| Compound | Symmetry | Theory | Result |
|---|---|---|---|
| (C2H6OTe)(CH2Cl2) | P-1, triclinic | ML-r2SCAN+rVV10 | density 2.38 g/cm³ |
| HfZn3Tc2GeIr2 | P-1, triclinic | ML-r²SCAN | reflectance (450 nm) 51.3 % |
| BaAs2O6 | C2/c, monoclinic | ML-r2SCAN+U and HSE06 | strongest infrared line's intensity 845 km/mol |
| Y-Rh-Ag compound Y3RhAg | C2/m, monoclinic | ML-r²SCAN | density 6.32 g/cm³ |